Neural-network predictions for possibly hypothetical materials.

Ca12Sb9P3N28 (Pmm2, orthorhombic), (210)-oriented surface, from the bulk band edges; ML-DFT-r2SCAN; IP: 4.28 eV
BaCaZnAsP (Cmc21), (010) surface, from the bulk band edges; ML-DFT-r2SCAN; IP: 2.45 eV
VNbO4 (C2/m, monoclinic), (110)-oriented surface, from the bulk band edges; ML-DFT-HSE06; IP: 6.12 eV
Sr2SiO4 (P21/c), (10-1) surface, from the bulk band edges; ML-DFT-r2SCAN; IP: 5.75 eV
Li2NaPSe4 (I-42m, tetragonal), (101)-oriented surface, from the bulk band edges; ML-DFT-r2SCAN; IP: 4.84 eV
AlSb (Pbca, orthorhombic), (001)-oriented surface, from the bulk band edges; ML-DFT-HSE06; IP: 5.18 eV
SnGa2S (I-42d, tetragonal), (102)-oriented surface, from the bulk band edges; ML-r2SCAN+rVV10; IP: 4.88 eV
NiV2O10P2 (P21/c, monoclinic), (010)-oriented surface, from the bulk band edges; ML-r2SCAN+U; IP: 6.52 eV
BiKTe2 (Fd-3m, cubic), (110)-oriented surface, from the bulk band edges; ML-DFT-r2SCAN; IP: 4.77 eV
Sr3BiVO8 (R3m), (0001) surface, from the bulk band edges; ML-DFT-r2SCAN; IP: 4.95 eV
PtRb6Ge2S8 (P-1, triclinic), (001)-oriented surface, from the bulk band edges; ML-r2SCAN+rVV10; IP: 3.90 eV
Ca2CoWO6 (P21/c), (010) surface, from the bulk band edges; ML-r2SCAN+U; IP: 6.33 eV
LaScV2O8 (P-1), (001) surface, from the bulk band edges; ML-DFT-HSE06; IP: 8.40 eV
Pt3Mo2Rb2S9 (Imm2, orthorhombic), (011)-oriented surface, from the bulk band edges; ML-DFT-HSE06; IP: 4.97 eV
GaIn3Sb4 (P-43m, cubic), (210)-oriented surface, from the bulk band edges; ML-r2SCAN+rVV10; IP: 4.52 eV
ZnCdS2 (P-4m2), (114) surface, from the bulk band edges; ML-DFT-HSE06; IP: 6.62 eV
GeS2 (I-42d, tetragonal), (102)-oriented surface, from the bulk band edges; ML-DFT-HSE06; IP: 7.10 eV
Ca7MnTaW7O32 (P1), (1-10) surface, from the bulk band edges; ML-DFT-r2SCAN; IP: 6.10 eV
NaBaPO4 (Pnma), (100) surface, from the bulk band edges; ML-DFT-r2SCAN; IP: 4.87 eV
InAgHfO4 (Imma), (011) surface, from the bulk band edges; ML-DFT-r2SCAN; IP: 5.34 eV
ZnSiP2 (Pna21), (100) surface, from the bulk band edges; ML-DFT-HSE06; IP: 5.93 eV
Bi3Mg6As (P-3m1, trigonal), (0001)-oriented surface, from the bulk band edges; ML-DFT-r2SCAN; IP: 3.90 eV
C8H12N6NiO2S2 (P21/c, monoclinic), (001)-oriented surface, from the bulk band edges; ML-DFT-r2SCAN; IP: 5.79 eV
GaZnLiAs2 (P-4m2, tetragonal), (112)-oriented surface, from the bulk band edges; ML-DFT-r2SCAN; IP: 4.52 eV